Calculated results with some random noise added

Q: What does approximate HSE06 give for a complex of Ga on the Al site and Y substituting for Al in α-Al2O3?
A: The complex binding energy, Ga_Al(0) + Y_Al(+1) → Ga_Al–Y_Al(+1) is 0.12 eV.

Q: What does approximate r2SCAN give for C migration by the interstitial mechanism in Y2O3 (space group Ia-3) (bixbyite, charge -2)?
A: The migration barrier (along [0 1 0]) is 1.97 eV.

Task: estimate the approximate HSE06 result for the P_Si-Ni_i pair in c-Si.
Answer: +1/0 level relative to the VBM 1.21 eV

Q: What does approximate HSE06 give for mobile interstitial He carrying total charge 0 in bulk 2H-WSe2?
A: The energy barrier for diffusion (excluding formation) (within the (0 0 1) plane) is 0.59 eV.